ML-hybrid DFT (HSE06) gives Hg2VO4 in Pnma (remark: without LO-TO splitting) a highest zone-center phonon of 953 cm⁻¹.
ML-DFT (r2SCAN) predicts that NaScP2O7 in C2 (remark: without LO-TO splitting) has a highest zone-center phonon of 1175 cm⁻¹.
ML-r²SCAN+rVV10 predicts that Zr₂Pt in R3̄m (remark: without LO-TO splitting) has a highest zone-center phonon of 194 cm⁻¹.
ML-r²SCAN+rVV10 predicts that Ba₂AlSbO in P2₁/m (remark: without LO-TO splitting) has a highest zone-center phonon of 582 cm⁻¹.
ML-DFT (r2SCAN) gives Ba₂NdRuO₆ in P2₁/c (remark: without LO-TO splitting) a highest zone-center phonon of 749 cm⁻¹.
ML-r²SCAN+rVV10 gives V₂Se₅ in C2 (remark: without LO-TO splitting) a highest zone-center phonon of 382 cm⁻¹.
ML-DFT (r2SCAN) gives Li₂TaVO₆ in R3 (remark: without LO-TO splitting) a highest zone-center phonon of 894 cm⁻¹.
ML-r²SCAN+U+rVV10 gives NpV6OsO12 in R3 (remark: without LO-TO splitting) a highest zone-center phonon of 654 cm⁻¹.
ML-DFT (r2SCAN) gives NaCaYF₆ in P3 (remark: without LO-TO splitting) a highest zone-center phonon of 443 cm⁻¹.
ML-DFT (r2SCAN) predicts that LaScSi₄ in Pbam (remark: without LO-TO splitting) has a highest zone-center phonon of 423 cm⁻¹.
ML-r²SCAN+rVV10 gives C₁₄H₉F₅N₂O₂ in Pnma (remark: without LO-TO splitting) a highest zone-center phonon of 3125 cm⁻¹.
ML-DFT (r2SCAN) predicts that SrGe(PO4)2 in C2/c (remark: without LO-TO splitting) has a highest zone-center phonon of 1216 cm⁻¹.
ML-DFT (r2SCAN) gives Mn₂CrGeSe₆ in R3 (remark: without LO-TO splitting) a highest zone-center phonon of 239 cm⁻¹.
ML-DFT (r2SCAN) predicts that ScMgNi₄ in F4̄3m (remark: without LO-TO splitting) has a highest zone-center phonon of 345 cm⁻¹.
ML-DFT (r2SCAN) predicts that Sr₉AlAs₃C₃N₈ in Pnma (remark: without LO-TO splitting) has a highest zone-center phonon of 2225 cm⁻¹.
ML-DFT (r2SCAN) predicts that V₃CrC in C2/m (remark: without LO-TO splitting) has a highest zone-center phonon of 713 cm⁻¹.
ML-DFT (r2SCAN) predicts that Sr₃Er₂Zn₂PtO₁₀ in C2/m (remark: without LO-TO splitting) has a highest zone-center phonon of 674 cm⁻¹.
ML-DFT (r2SCAN) predicts that BaRu2Ga2 in P4/nmm (remark: without LO-TO splitting) has a highest zone-center phonon of 236 cm⁻¹.
ML-r²SCAN+U predicts that Sr3ScIrO6 in C2/c (remark: without LO-TO splitting) has a highest zone-center phonon of 623 cm⁻¹.
ML-r²SCAN+rVV10 predicts that AlGaP2 in Aem2 (remark: without LO-TO splitting) has a highest zone-center phonon of 447 cm⁻¹.
ML-DFT (r2SCAN) predicts that Y₂NBr₂ in Pc (remark: without LO-TO splitting) has a highest zone-center phonon of 520 cm⁻¹.
ML-DFT (r2SCAN) gives Cu₃Sn₁₀Rh₂ in P4₂/nmc (remark: without LO-TO splitting) a highest zone-center phonon of 200 cm⁻¹.
ML-DFT (r2SCAN) predicts that Ni₈GePt₇ in P1̄ (remark: without LO-TO splitting) has a highest zone-center phonon of 256 cm⁻¹.
ML-r²SCAN+rVV10 gives MgBe₄TeSe₄ in Cc (remark: without LO-TO splitting) a highest zone-center phonon of 554 cm⁻¹.
ML-r²SCAN+U predicts that ZnNiGeO₄ in P4₁22 (remark: without LO-TO splitting) has a highest zone-center phonon of 721 cm⁻¹.
ML-r²SCAN+U gives MgCr₂O₄ in Ima2 (remark: without LO-TO splitting) a highest zone-center phonon of 689 cm⁻¹.
ML-r²SCAN+U gives Ca4MnCoGe4O14 in P-4 (remark: without LO-TO splitting) a highest zone-center phonon of 831 cm⁻¹.
ML-DFT (r2SCAN) predicts that Ca₃Sn₂O₇ in Cmc2₁ (remark: without LO-TO splitting) has a highest zone-center phonon of 719 cm⁻¹.
ML-DFT (r2SCAN) gives SrMgAl₂O₅ in P2₁/c (remark: without LO-TO splitting) a highest zone-center phonon of 901 cm⁻¹.
ML-DFT (r2SCAN) predicts that CrAuSe₂ in R3̄m (remark: without LO-TO splitting) has a highest zone-center phonon of 317 cm⁻¹.
ML-DFT (r2SCAN) predicts that Sc4In3Ge2Bi3O7 in R-3m (remark: without LO-TO splitting) has a highest zone-center phonon of 607 cm⁻¹.
ML-DFT (r2SCAN) predicts that HfC₃ in P3̄ (remark: without LO-TO splitting) has a highest zone-center phonon of 1638 cm⁻¹.